Sn5Ge [Ccce, no. 68]; ML-DFT (r2SCAN); incompressibility 45 GPa
amorphous Lu76Mo19Hf5 oxide; ML-DFT (r2SCAN) (remark: a learned potential made the glass); zero-frequency dielectric constant 16